Estimates, from a fitted model

# ML-estimated phonon thermal conductivity [W m⁻¹ K⁻¹]; ML-estimated enthalpy of formation from the elements [eV/atom]; ML-estimated bulk modulus [GPa]; ML-estimated linear thermal expansion coefficient [10⁻⁶/K]
Eu$_{5}$Si$_{2}$As$_{6}$: 1.63 -1.1 50 12.8
CuSbSeO: 1.31 -0.71 79 17.4
Ca$_{14}$MnAs$_{11}$: 1.48 -1.2 50 15.7
Cs$_{2}$Ni$_{3}$: 2.25 0.09 18 27.6
GeBi$_{3}$ScSe$_{7}$: 0.59 -0.64 46 14.3
MnPdSb6: 1.49 -0.20 59 14.5
CaCd$_{2}$Bi$_{2}$: 1.02 -0.39 41 18.4
Ta$_{0.81}$CoAl$_{0.96}$Ge$_{0.04}$: 8.2 -0.43 190 9.0